Learned estimates of DFT results for possibly hypothetical materials (not simulated directly)

With ML-r2SCAN+rVV10, we obtain for VIr<sub>3</sub>(100) on a Ni<sub>2</sub>Si(001) substrate (remark: this method failed a lab check) a work of interfacial separation of 5.06 J m-2.
Calculations on Mn4V3Ga5Ag10Mo2 [R3m] with ML-r2SCAN yield a formation energy per atom of -0.02 eV atom⁻¹.
Calculations on the neutral point defect V<sub>Ni</sub> in LuNiTe<sub>2</sub> [I-42d] (nickel chemical potential at its upper limit) with ML-r2SCAN+rVV10 yield an E<sub>f</sub> of -0.21 eV.
With ML-r2SCAN+rVV10 with HSE06 band edges, we obtain for the point defect N<sub>S</sub> in P-copper(I) tetrathiomolybdate (at the chemical potential limit most favorable to the defect) (remark: further charges may be stable) a formation energy ΔE<sub>f</sub> with the Fermi level at the center of the bandgap of 2.83 eV.
With ML-r2SCAN, we obtain for Al<sub>2</sub>Rh<sub>7</sub>Zr [I4/mmm] an ω<sub>p</sub> of 3.94 eV.
With ML-r2SCAN, we obtain for SrWO<sub>4</sub> (strontium tungstate) [I4<sub>1</sub>/a] a direction-averaged coefficient of linear thermal expansion (CLTE) at room temperature of 11.8 ppm/°C.
With ML-HSE06, we obtain for AuCuSSe<sub>3</sub> [P2<sub>1</sub>/m] a formation energy per atom of -0.14 eV atom⁻¹.
Calculations on a (001) slab of AlOF (aluminum oxyfluoride) [Fddd] (from the bulk band edges) with ML-r2SCAN yield a valence band maximum below the vacuum level of 9.69 eV.
Calculations on the Ti<sub>4</sub>P<sub>3</sub>–ZnO(10-10) interface with ML-r2SCAN yield an interfacial energy of -0.73 J m-2.
Calculations on the ScB<sub>2</sub>–CdS(000-1) interface with ML-r2SCAN yield an interfacial energy of -0.50 J m-2.
With ML-r2SCAN, we obtain for Bi<sub>2</sub>La<sub>4</sub>O [I4/mmm] a formation energy per atom of -1.58 eV atom⁻¹.
With ML-r2SCAN+rVV10, we obtain for amorphous (Nb<sub>2</sub>O<sub>5</sub>)<sub>0.481</sub>(ZrO<sub>2</sub>)<sub>0.519</sub> (remark: a learned potential made the glass) a formation energy E<sub>f</sub> of -3.11 eV atom⁻¹.